Predictions of a model fitted to DFT for materials that may not exist.

Nb<sub>4</sub>Zn<sub>12</sub>Ga<sub>6</sub>FePd (space group No. 160) by ML-r2SCAN -> ΔE<sub>f</sub> -0.18 eV per atom
Rb2KBi2Cl9 (space group P321) by ML-r²SCAN+rVV10 -> ΔE<sub>f</sub> -1.72 eV per atom
Na<sub>2</sub>H<sub>2</sub>Se (space group No. 15) by ML-r2SCAN -> effective mass (holes) 2.69 m_e
Sr<sub>4</sub>N<sub>2</sub>IBr (space group No. 166) by ML-r²SCAN+rVV10 -> effective mass (holes) 12.8 m_e
Se-Bi-S glass (17 at.% Bi and 7 at.% S, balance Se) by ML-r²SCAN+rVV10 (remark: a learned potential made the glass) -> Young modulus 15.6 GPa
double-layer ScAgAs<sub>2</sub>Se<sub>6</sub> by ML-r²SCAN+rVV10 (remark: this method failed a lab check) -> energy per unit area required to separate the layers 0.278 J m-2
Zn<sub>3</sub>Al<sub>2</sub>Se<sub>6</sub> (zinc aluminum selenide) (space group No. 146) by ML-r2SCAN -> static dielectric constant ε<sub>0</sub> 8.7
CaNb<sub>2</sub>O<sub>4</sub> (calcium niobium oxide) (space group No. 63) by ML-PBEsol -> shear elastic modulus 85 GPa
film of ZnAs (010) [Pbca] on Al (111) [Fm-3m], lattice match 2 by ML-r²SCAN+rVV10 (remark: this method failed a lab check) -> work per unit area to separate the interface into two free surfaces 1.10 J m-2
titanium hafnium magnesium aluminum oxide glass (Ti<sub>0.32</sub>Hf<sub>0.3</sub>Mg<sub>0.25</sub>Al<sub>0.13</sub>O<sub>1.685</sub>) by ML-r²SCAN+rVV10 (remark: a learned potential made the glass) -> density ρ 5.66 g cm⁻³
Na<sub>2</sub>CuVSe<sub>2</sub>S<sub>2</sub> (space group No. 31) by ML-r2SCAN -> average LTC at room temperature excluding isotope scattering, from r2SCAN Boltzmann transport calculations 0.76 W/(m·K)
YB2Pt2 (space group P4/mbm) by ML-r2SCAN -> electron-phonon resistivity at 300 K 55 μΩ-cm
Pd3Al4Ge (space group R-3m) by ML-r2SCAN -> electron-phonon resistivity at 300 K 12.3 μΩ-cm
NaSbO<sub>3</sub>/BiGaO<sub>3</sub> interface, (001) orientation, at the in-plane lattice constant of GdScO<sub>3</sub> by an ML model of a dielectric-dependent hybrid with spin–orbit coupling (remark: this method failed a lab check) -> conduction band offset (BiGaO<sub>3</sub> relative to NaSbO<sub>3</sub>) 1.75 eV
Sc-Ti-Hg compound Sc<sub>2</sub>TiHg<sub>3</sub> (space group No. 12), (100) facet by ML-RPBE -> DFT (RPBE) adsorption energy for N* -1.96 eV
Ti<sub>3</sub>Mo gate electrode on Al<sub>2</sub>O<sub>3</sub> by ML-r2SCAN (remark: a learned potential made the glass) -> unrelaxed interfacial separation energy per unit area 3.70 J m-2